Rough figures, taken from calculations and perturbed at random

| compound | space group | system | theory | remark | result |
|---|---|---|---|---|---|
| zinc-blende boron nitride | F-43m | S_{i} diffusion, q = +2, unpaired electrons: 2 | approximate HSE06 | If the spin changes on the way, to 0 unpaired electrons, the barrier in r2SCAN could be as low as 4.10 eV; If the spin changes on the way, to 0 unpaired electrons, the barrier in HSE06 could be as low as 4.08 eV | migration barrier (in all three dimensions) 5.13 eV |
| CaF2 | Fm-3m | La migration by the interstitial mechanism, fluorite-type, charge +3 | approximate HSE06 | - | migration barrier (in all three dimensions) 3.05 eV |
| zinc-blende ZnS | F-43m | Zn-vacancy-assisted migration of Zn-site Ga, q = -1 | approximate r2SCAN | - | migration barrier (in all three dimensions) 1.86 eV |
| zircon-type ZrSiO4 | I41/amd | S_{i} diffusion, q = +2 | approximate HSE06 | - | migration barrier (along [0 0 1]) 1.26 eV |
| diamond-cubic carbon | Fd-3m | Br_{i} diffusion, q = -1 | approximate HSE06 | r2SCAN's barrier changed by +0.36 eV from the smaller supercell to the larger, so it may not be converged in the cell's size | migration barrier (in all three dimensions) 5.84 eV |
| CdTe | F-43m | Mg migration by the vacancy mechanism, zinc-blende, on Cd's site, paired with a vacancy of Cd, charge -2 | approximate r2SCAN | - | migration barrier (in all three dimensions) 0.59 eV |
| hcp titanium | P63/mmc | Ti-vacancy-assisted migration of Ti-site Ag | approximate r2SCAN | - | migration barrier (within the (0 0 1) plane) 1.15 eV |
| β-silicon nitride | P63/m | P_{i} diffusion, q = +1 | approximate HSE06 | - | migration barrier (along [0 0 1]) 0.53 eV |
| hcp cobalt | P63/mmc | Co-vacancy-assisted migration of Co-site Re | approximate r2SCAN | - | migration barrier (in all three dimensions) 0.76 eV |
| 4H-silicon carbide | P63mc | Si-vacancy-assisted migration of Si-site Se, q = -2 | approximate r2SCAN | - | migration barrier (within the (0 0 1) plane) 5.35 eV |
| bixbyite scandium oxide | Ia-3 | Ti_{i} diffusion, q = +4 | approximate r2SCAN | r2SCAN's barrier changed by -0.44 eV from the smaller supercell to the larger, so it may not be converged in the cell's size; In r2SCAN a form with the displaced host atom further from the guest, or the host further rearranged, lies up to 0.1 eV below the lowest compact form | migration barrier (in all three dimensions) 1.62 eV |
| rhombohedral yttrium oxyfluoride | R-3m | Au_{i} diffusion, q = -1 | approximate r2SCAN | In r2SCAN a form with the displaced host atom further from the guest, or the host further rearranged, lies up to 0.4 eV below the lowest compact form | migration barrier (within the (0 0 1) plane) 0.57 eV |
| bulk 2H-tungsten disulfide | P63/mmc | Ta_{i} diffusion, q = 0, unpaired electrons: 5 | approximate r2SCAN | If the spin changes on the way, to 1 unpaired electrons, the barrier in r2SCAN could be as low as 1.19 eV; If the spin changes on the way, to 1 unpaired electrons, the barrier in HSE06 could be as low as 1.63 eV; If the spin changes on the way, to 3 unpaired electrons, the barrier in r2SCAN could be as low as 1.25 eV; If the spin changes on the way, to 3 unpaired electrons, the barrier in HSE06 could be as low as 1.65 eV | migration barrier (within the (0 0 1) plane) 2.12 eV |
| Y2O3 | Ia-3 | As migration by the interstitial mechanism, bixbyite, charge +3 | approximate r2SCAN | - | migration barrier (in all three dimensions) 1.69 eV |
| HfZrO4 | Pc | Ti migration by the interstitial mechanism, ordered ferroelectric, charge +2, unpaired electrons: 2 | approximate r2SCAN | r2SCAN's barrier changed by +0.37 eV from the smaller supercell to the larger, so it may not be converged in the cell's size; If the spin changes on the way, to 0 unpaired electrons, the barrier in r2SCAN could be as low as 2.49 eV; If the spin changes on the way, to 0 unpaired electrons, the barrier in HSE06 could be as low as 2.69 eV | migration barrier (along [1 0 0]) 3.11 eV |
| orthorhombic yttrium fluoride | Pnma | Mo_{i} diffusion, q = +2, unpaired electrons: 2 | approximate HSE06 | - | migration barrier (along [0 1 0]) 1.86 eV |
| silicon | - | Ru_{i} diffusion, q = 0, unpaired electrons: 2 | approximate r2SCAN | By the program's test, r2SCAN's top is a crossing of two electronic states, and not a smooth saddle | migration barrier (in all three dimensions) 0.77 eV |